Estimates, from a fitted model

Columns: ML-estimated bandgap [eV]; ML-estimated volume per atom [Å³ per atom]; ML-estimated thermal conductivity λ [W/mK]; ML-estimated bulk modulus K [gigapascals]; ML-estimated shear modulus [GPa]
K0.2Na0.6Mn1.6Se2 (I4/m) 1.97 24 1.62 31 13.9
Ti₂ON₂ 1.50 11.1 7.7 200 90
InSnCdN₃ 1.02 15.2 18.6 130 55
Ba₅Sb₃ (P6₃/mcm) 0.56 42 0.82 29 15.3
La₀.₉Nd₀.₁NbO₄ 4.40 13.8 2.39 120 45.3
Cd₃Li₂S₄ 2.81 21 3.19 48 20.5
Ho₀.₉Ca₀.₁TiTaO₆ 3.63 11.9 2.00 160 78
AgH₂Cl₀.₀₉I₂.₉₁O₉ 3.23 13.9 0.66 28 12.9